Estimates, from a fitted model

Columns: ML-estimated enthalpy of formation [eV/atom]; ML-estimated Debye temperature [K]; ML-estimated volume per atom [Å³]; ML-estimated melting point T_m [K]
OsPb₂ 0.27 160 22.4 1096
F₅PdSb (P1̄) -2.0 210 15.66 645
Ba₂O₇S₃Y (Pmmm) -2.6 310 16.68 1296
Br₃Lu -2.1 140 33.2 1227
Be₃P₂ -0.49 750 12.79 1981
SiPb2N4 0.04 260 15.65 1076
Ag₂N₄O₁₂Zn -0.43 210 12.94 500
Nb₂Mg₀.₉Ni₀.₁O₆ -2.9 550 11.21 1871
AlCsH₄ -0.31 190 19.84 519
Li₂.₈Sb₀.₆₇Se₀.₃₃ -0.9 370 18.20 1276
ordered Li₀.₅K₁.₅S -1.4 290 26.7 1114
Cl₃In -1.4 170 26.5 681
Ag₈Mg₆S₅Se₇Si -0.78 210 22.4 1177
GaNb4Te8 -0.58 210 26.6 1482
Ba₂FN (Fm3̄m) -2.0 220 23.1 1481
Ga₃Sn -0.04 210 21.2 387
H2Pd -0.03 320 7.39 827
Ti6N5 -1.7 770 10.38 2736
Cl₇Cs₃GdK -2.4 160 35.4 1013
Au₂Ca₁₆FeIn₇ -0.46 220 30.7 1059
PS₄Tm -1.2 260 22.5 1261
Mg0.9Fe0.1Se -1.4 330 21.2 1552
Bi2Sn4S7 -0.47 200 24.8 973